Provenance: each value below was estimated by a machine-learned model emulating the named method, and none was calculated or measured. Some random noise has been added.

Entry for a complex of a substitutional vanadium atom and the B interstitial at nearest-neighbour separation in silicon: surrogate HSE06 neutral-state binding energy = 2.1 eV.
Note that the surrogate r2SCAN work of separation after relaxation for Ti(0001) in contact with Sr-ended SrHfO3(010) (orthorhombic perovskite structure) across an interface containing 3.0e14 H atoms per square centimetre (remark: not checked against measurements) is 1.6 J/m2.
When one Cu atom in place of a host Si atom as a nearest neighbour of interstitial Mn in Si is treated with surrogate HSE06, the pairing energy (isolated neutral defects minus neutral pair, positive if bound) is about 2.3 eV.
The predicted binding energy (drop in energy from two distant neutral defects to one neutral pair) for an extra Hf atom between lattice sites paired with one Hf atom in an interstitial position at nearest-neighbour distance in litharge-type SnO, using surrogate HSE06, is about -0.10 eV.
The surrogate r2SCAN prediction for the segregation energy per atom (most stable interface position minus a position inside the semiconductor) of the Mn interstitial at the boundary between Ge(111) and a film of TiSi (remark: an idealized interface) is -2.4 eV.
The surrogate r2SCAN number for the interface segregation energy (referenced to the dopant inside the semiconductor, negative if the best interface site attracts it) of the Mn interstitial at the interface of Ir on Si(110) (remark: an idealized interface) is -2.3 eV.
Note on a defect pair in germanium with Bi on a host lattice site next to the Nb interstitial: pair binding strength (energy by which the neutral pair lies below its separate neutral constituents) with surrogate HSE06 is -0.1 eV.
The interfacial work of separation (both surfaces relaxed, impurity retained by the one that binds it more strongly) for the Fe(110)/TiN(001) (rock salt structure) interface after the addition of 1.1e15 N atoms per square centimetre (remark: not checked against measurements), according to surrogate r2SCAN, is 1.3 J/m².
The value we adopt for the surrogate HSE06 binding energy (neutral pair relative to its separate neutral parts, positive if bound) of the 1NN complex of an interstitial Ru atom with a single Cu atom replacing Ca in fluorite CaF2 is 7.2 eV.
Estimated relaxed work of adhesion for an overlayer of Ag(111) on fluorite-type NiSi2(111) with 8.0 atoms of C per square nanometre at the buried interface (remark: this method has passed no lab check, and failed one on pairs that react) (surrogate r2SCAN+rVV10): 1.17 J/m2.
Evaluating the solute segregation energy (energy with the dopant at its preferred interface site less that with it in the semiconductor) for LaSi (FeB type) on Ge(110) with the Nb_i defect at the interface (remark: an idealized interface) with surrogate r2SCAN gives -3.12 eV.
Result for an interface holding a sheet density of 4.3e14 Mn atoms per cm² between Ta(110) and rhombohedral trifluoride-type AlF3(11-20) (remark: not checked against measurements), surrogate r2SCAN level, work of separation after relaxation: 0.6 J/m².
For a system consisting of the ZrC/Si(110) heterointerface hosting Sb on the Si sublattice (remark: an idealized interface), the surrogate r2SCAN interfacial segregation energy (energy at the preferred interface site, taking the semiconductor interior as zero) is -1.4 eV.
Applied to a defect pair in SiGe, ordered as zinc blende (the real alloy is random) with Nb at a site normally held by Ge next to the Au_i defect, surrogate HSE06 gives the neutral-state binding energy as 2.98 eV.
